monoclinic SrGaGeH (space group C2) by ML-DFT-r2SCAN (remark: without LO-TO splitting) → maximum zone-center phonon frequency (no LO-TO splitting) 1380 cm^-1
triclinic C30H28N4 (space group P-1) by ML-r²SCANh (remark: without LO-TO splitting) → maximum zone-center phonon frequency (no LO-TO splitting) 3203 cm^-1
orthorhombic La4Rh7Bi6 (space group Amm2) by ML-DFT-r2SCAN (remark: without LO-TO splitting) → maximum zone-center phonon frequency (no LO-TO splitting) 186 cm^-1
MgGaAsTe (space group Pca21) by ML-r²SCAN+rVV10 (remark: without LO-TO splitting) → maximum zone-center phonon frequency (no LO-TO splitting) 293 cm^-1
BaSrMgMoO6 (space group I4/m) by ML-DFT-r2SCAN (remark: without LO-TO splitting) → maximum zone-center phonon frequency (no LO-TO splitting) 826 cm^-1
Sc5Ti3N8 (space group R-3m) by ML-DFT-r2SCAN (remark: without LO-TO splitting) → maximum zone-center phonon frequency (no LO-TO splitting) 647 cm^-1
RaCa2V2O8 (space group R-3) by ML-DFT-r2SCAN (remark: without LO-TO splitting) → maximum zone-center phonon frequency (no LO-TO splitting) 897 cm^-1
monoclinic Ca8Co7SnRu16O48 (space group C2/c) by ML-r²SCAN+U (remark: without LO-TO splitting) → maximum zone-center phonon frequency (no LO-TO splitting) 695 cm^-1
orthorhombic Fe2WO6 (space group Pnnm) by ML-r²SCAN+U (remark: without LO-TO splitting) → maximum zone-center phonon frequency (no LO-TO splitting) 861 cm^-1
orthorhombic ScSiHCl4 (space group Pnnm) by ML-r²SCAN+rVV10 (remark: without LO-TO splitting) → maximum zone-center phonon frequency (no LO-TO splitting) 1671 cm^-1
BaMnCoTeO6 (space group F-43m) by ML-DFT-r2SCAN (remark: without LO-TO splitting) → maximum zone-center phonon frequency (no LO-TO splitting) 688 cm^-1
monoclinic Cd2Pt3O8 (space group Cc) by ML-DFT-r2SCAN (remark: without LO-TO splitting) → maximum zone-center phonon frequency (no LO-TO splitting) 674 cm^-1
CaAg2SiSe3S (space group P1) by ML-r²SCAN+rVV10 (remark: without LO-TO splitting) → maximum zone-center phonon frequency (no LO-TO splitting) 492 cm^-1
triclinic H6C6N2O3 (space group P-1) by ML-r²SCAN+rVV10 (remark: without LO-TO splitting) → maximum zone-center phonon frequency (no LO-TO splitting) 3443 cm^-1
orthorhombic C16H13N3O3 (space group Fmmm) by ML-DFT-r2SCAN (remark: without LO-TO splitting) → maximum zone-center phonon frequency (no LO-TO splitting) 3229 cm^-1
tetragonal AuCoTeO6 (space group P42nm) by ML-PBEsol+U (remark: without LO-TO splitting) → maximum zone-center phonon frequency (no LO-TO splitting) 736 cm^-1
monoclinic ThVO4Cl (space group C2/m) by ML-DFT-r2SCAN (remark: without LO-TO splitting) → maximum zone-center phonon frequency (no LO-TO splitting) 948 cm^-1
SrLaCuO2(BO3) (space group P4bm) by ML-DFT-r2SCAN (remark: without LO-TO splitting) → maximum zone-center phonon frequency (no LO-TO splitting) 1248 cm^-1
Co9Ni3Bi8Pt8 (space group Imma) by ML-DFT-r2SCAN (remark: without LO-TO splitting) → maximum zone-center phonon frequency (no LO-TO splitting) 250 cm^-1
cubic Cs2LiLuBr6 (space group Fm-3m) by ML-r²SCAN+rVV10 (remark: without LO-TO splitting) → maximum zone-center phonon frequency (no LO-TO splitting) 229 cm^-1
ZnP2F12 (space group P-1) by ML-r²SCAN+rVV10 (remark: without LO-TO splitting) → maximum zone-center phonon frequency (no LO-TO splitting) 937 cm^-1
orthorhombic La2SnO5 (space group Pnma) by ML-DFT-r2SCAN (remark: without LO-TO splitting) → maximum zone-center phonon frequency (no LO-TO splitting) 685 cm^-1
cubic SbRhTe (space group P213) by ML-DFT-r2SCAN (remark: without LO-TO splitting) → maximum zone-center phonon frequency (no LO-TO splitting) 216 cm^-1
trigonal Sr3GdSn12O15N (space group P3) by ML-DFT-r2SCAN (remark: without LO-TO splitting) → maximum zone-center phonon frequency (no LO-TO splitting) 692 cm^-1